A fitted model's guesses

Cs2GeH4 [P21, No. 4]
functional: ML-r2SCAN+rVV10
m_h*: 1.79 m0

C13H17Ge3OS [P-1, No. 2]
functional: ML-r2SCAN+rVV10
m_h*: 5.4 m0

MgCd3Ge4O12 [R-3, No. 148]
functional: ML-r²SCAN
m_h*: 4.6 m0

Mg5SiSnO9 [Pm, No. 6]
functional: ML-r²SCAN
m_h*: 4.0 m0

RbBrCl4 [I4/mcm]
functional: ML-r2SCAN+rVV10
m_h*: 11.6 m0

VNbCaO6 [C2/m, No. 12]
functional: ML-r2SCAN+U
m_h*: 4.0 m0

CsCl4 [P1, No. 1]
functional: ML-r²SCAN
m_h*: 7.0 m0

NaTlZrCl6 [P-31c]
functional: ML-r2SCAN+rVV10
m_h*: 0.90 m0

In2SrGeO6 [Iba2, No. 45]
functional: ML-r²SCAN
m_h*: 2.91 m0

Pr2K4TeSe2S4 [P2, No. 3]
functional: ML-r²SCAN
m_h*: 1.03 m0

PdKLi2Br6 [P-1, No. 2]
functional: ML-r2SCAN+rVV10
m_h*: 3.7 m0

K2UTiN4 [P2/m]
functional: ML-r²SCAN
m_h*: 0.98 m0

TlAlCaS4 [Cccm, No. 66]
functional: ML-r2SCAN+rVV10
m_h*: 0.97 m0

CuK3H4 [Pmmn, No. 59]
functional: ML-r²SCAN
m_h*: 3.19 m0

Cs3HTe2O8 [P-3m1]
functional: ML-r²SCAN
m_h*: 12.2 m0

C17H12BrFN2O2 [P-1, No. 2]
functional: ML-r2SCAN+rVV10
m_h*: 9.2 m0